Approximate values from a learned model.

formula, space group, functional, elastic constant (C12) [GPa]
CaMgPd4Zn2, R-3m, ML-r2SCAN, 88
DyMg4Sc6Al9, I4/mmm, ML-r2SCAN, 46
Tb2SiO4Se, Pbcm, ML-r2SCAN, 81
ScPdSn4, C2/m, ML-r2SCAN, 52
MgSi3O9, Cc, ML-r2SCAN, 33
Ba2La2MgCu2Ru, Cmmm, ML-r2SCAN, 20
InSiSe2, C2/c, ML-r2SCAN+rVV10, 14
TaAu5Zn, P4/mmm, ML-r2SCAN, 125
Ba3Pd2Sb2, Immm, ML-r2SCAN+rVV10, 31
Ta10Pt3Rh2O12, Cmmm, ML-r2SCAN+rVV10, 144
YIr2, P63/mmc, ML-r2SCAN, 165
LiAcNpO5, I213, ML-r2SCAN, 64